Every entry in this file is a machine-learned estimate of what the listed functional would return, not a calculated or measured result. Some random noise has been added.

ML-predicted HSE06 predicts the binding energy of the added interstitial for a monovacancy with three Si substituted in its first shell in Ge after capturing the Zr_i defect (remark: all defects neutral) to be 3.5 eV.
At the ML-predicted HSE06 level, the E_bind for neutral defects (positive if bound) for the (Be_Ge–Na_Ge) defect complex in zinc-blende SiGe (an ordered alloy) is 1.15 eV.
Entry for the (Oᵢ + Crᵢ) complex in elemental silicon: ML-predicted HSE06 complex binding energy (neutral defects, energy cost of separating the pair) = about 0.44 eV.
The ML-predicted HSE06 functional places the association energy for neutral pair from neutral constituents (positive if bound) for a pair made of Hf at a substitutional site and S at a substitutional site (Hf_Ge–S_Ge) in Ge (germanium) at 2.3 eV.
Our ML-predicted HSE06 estimate of the binding energy (positive if they attract) (between neutral defects) for an Au substitutional on Si adjacent to a Sr substitutional on Ge in zincblende SiGe (F-43m, ordered mixed crystal) is 2.02 eV.
The predicted binding energy Eb for neutral pair from neutral constituents (positive if bound) for Pt on Ge's site next to S on Ge's site in diamond-cubic Ge (Fd-3m), using ML-predicted HSE06, is 1.6 eV.
Within the ML-predicted HSE06 approximation, the Eb (neutral pair from neutral constituents, energy released on pairing) for a vacancy on the Ge sublattice neighboring interstitial Nb (V_Ge–Nbᵢ) in zinc-blende SiGe (F-43m, cubic, ordered alloy structure) takes the value 2.6 eV.
Method: ML-predicted HSE06; property: complex binding energy (neutral defects, energy released on pairing); structure: a pair made of silicon-site vanadium and a zinc interstitial defect in zinc-blende Si0.5Ge0.5 (F-43m, alloy with ordered site occupancy); value: 3.0 eV.
Using ML-predicted HSE06, we find that the pair binding energy for neutral defects (isolated defects minus complex) for an iron–chromium defect pair (Fe_{Ge}–Cr_{i}) in zinc-blende SiGe (ordered alloy phase) is 2.4 eV.
For reference, the ML-predicted HSE06 binding energy (positive if they attract) (between neutral defects) for a pair made of a Sn-for-Ge substitution and a Li-for-Si substitution (Sn_{Ge}–Li_{Si}) in zinc-blende Si0.5Ge0.5 (ordered alloy) is about 0.2 eV.
Density functional theory with ML-predicted HSE06 puts the E<sub>bind</sub> (neutral pair from neutral constituents, energy cost of separating the pair) for a complex of magnesium at a substitutional site and germanium at a substitutional site in elemental silicon-I at 0.2 eV.
Note on the complex formed by copper on the silicon site and the platinum interstitial in zinc-blende Si₀.₅Ge₀.₅ (an ordered alloy): pairing energy (neutral pair from neutral constituents, positive = bound) with ML-predicted HSE06 is about 2.0 eV.
ML-predicted HSE06 puts the binding energy Eb for neutral pair from neutral constituents (> 0 is attractive) for Ru on Ge's site next to interstitial Hf in diamond-cubic Ge (Fd-3m) at 1.99 eV.
Next is a vacant site bordered by one Sb and one Se in substitutional positions in diamond-cubic germanium, where ML-predicted HSE06 puts the total association energy (energy released when the vacancy and all dopants come together, all species neutral) at 3.6 eV.
With exchange and correlation described by ML-predicted HSE06, the overall binding energy for the dopant-decorated vacancy C3ZnV in Ge (remark: all defects neutral) is 0.9 eV.
We consider a complex of Sb at a substitutional site and Zr at a substitutional site in diamond-cubic germanium, for which the ML-predicted HSE06 binding energy (positive if they attract) (between neutral defects) is 1.0 eV.
Q: What is the ML-predicted HSE06 binding energy of the complex for neutral defects (isolated defects minus complex) for a nearest-neighbor Li<sub>Ge</sub>–Ta<sub>i</sub> pair in diamond-cubic germanium (Fd-3m)? A: 2.37 eV.
The binding energy (positive if they attract) (between neutral defects) that ML-predicted HSE06 assigns to B on Si's site next to W on Si's site in zinc-blende SiGe (F-43m, an ordered alloy) is about 0.52 eV.
